Machine-learning estimates, not calculations

| Formula | Method | Remark | Result |
|---|---|---|---|
| hexagonal Pd2Si(11-21)/cubic Fe4N(111) | estimated r2SCAN+rVV10 | - | ideal work of separation (W_sep) 3.7 J/m^2 |
| orthorhombic ScSi(010)/TaN(11-20) [P-6m2] | estimated r2SCAN+rVV10 | - | ideal work of separation (W_sep) 2.81 J/m^2 |
| monoclinic CaTiSiO5(100)/hexagonal CaAgP(10-10) | estimated r2SCAN+rVV10 | - | ideal work of separation (W_sep) 1.06 J/m^2 |
| hexagonal Na3As(10-10)/GaSe(0001) [P-6m2] | estimated r2SCAN+rVV10 | - | ideal work of separation (W_sep) 0.25 J/m^2 |
| cubic Ni3Si(111)/hexagonal BeO(11-20) | estimated r2SCAN+rVV10 | this method failed a lab check: work of separation | ideal work of separation (W_sep) 1 J/m^2 |
| anti-CdI2-type Ta2C(01−11) with a Cu(111) overlayer | estimated r2SCAN+rVV10 | this method has passed no lab check, and failed one on pairs that react | separation work 3.34 J/m^2 |
| cubic PmPo(100)/tetragonal TiAl3(101) | estimated r2SCAN+rVV10 | - | ideal work of separation (W_sep) 1.63 J/m^2 |
| orthorhombic CoB(210)/cubic SrTiO3(100) | estimated r2SCAN+rVV10 | this method failed a lab check: work of separation | ideal work of separation (W_sep) 1.52 J/m^2 |
| hexagonal MoP(0001)/cubic Ta(110) | estimated r2SCAN+rVV10 | - | ideal work of separation (W_sep) 5.49 J/m^2 |
| rhombohedral perovskite-type LaAlO3(10−10) with a Ni(001) overlayer | estimated r2SCAN+rVV10 | this method failed a lab check: a work of adhesion's change between two substrates | separation work 1.54 J/m^2 |
| O-terminated delafossite-type PtCoO2(01−11) with an AgMg(110) overlayer | estimated r2SCAN+rVV10 | this method has passed no lab check, and failed one on pairs that react | separation work 2.55 J/m^2 |
| orthorhombic CrB(111)/rhombohedral CuAlO2(01-12) | estimated r2SCAN+rVV10 | this method failed a lab check: work of separation | ideal work of separation (W_sep) 1.51 J/m^2 |
| HfO2(−111) (baddeleyite type) with an AgMg(110) overlayer | estimated r2SCAN+rVV10 | this method failed a lab check: a work of adhesion's change between two substrates | separation work 0.86 J/m^2 |
| hexagonal TaGe2(10-10)/tetragonal Nb5Se4(110) | estimated r2SCAN+rVV10 | - | ideal work of separation (W_sep) 1.77 J/m^2 |
| cubic ScNi2(100)/cubic PaN(100) | estimated r2SCAN+rVV10 | - | ideal work of separation (W_sep) 3.37 J/m^2 |
| cubic SrHg(100)/cubic ZnGa2O4(100) | estimated r2SCAN+rVV10 | this method failed a lab check: work of separation | ideal work of separation (W_sep) 2.65 J/m^2 |
| tetragonal In(001)/TaN(10-10) [P-6m2] | estimated r2SCAN+rVV10 | - | ideal work of separation (W_sep) 1.1 J/m^2 |
| hexagonal MgB2(10-11)/rhombohedral Ti5Al2C3(0001) | estimated r2SCAN+rVV10 | - | ideal work of separation (W_sep) 3.85 J/m^2 |
| hexagonal Hf(10-10)/hexagonal GaN(11-20) | estimated r2SCAN+rVV10 | this method failed a lab check: work of separation | ideal work of separation (W_sep) 3.29 J/m^2 |
| cubic YMg(111)/cubic Rb2O(111) | estimated r2SCAN+rVV10 | this method failed a lab check: work of separation | ideal work of separation (W_sep) 1.65 J/m^2 |
| hexagonal LaZn5(11-21)/rhombohedral GaBO3(10-11) | estimated r2SCAN+rVV10 | this method failed a lab check: work of separation | ideal work of separation (W_sep) 1.59 J/m^2 |
| cubic Mo(110)/cubic YPt2(110) | estimated r2SCAN+rVV10 | - | ideal work of separation (W_sep) 4.09 J/m^2 |
| CuAl2-type Ta2Si(101) with an Os(0001) overlayer | estimated r2SCAN+rVV10 | this method has passed no lab check, and failed one on pairs that react | separation work 5.42 J/m^2 |
| tetragonal YSi2(001)/hexagonal Nb2GaC(0001) | estimated r2SCAN+rVV10 | - | ideal work of separation (W_sep) 4.3 J/m^2 |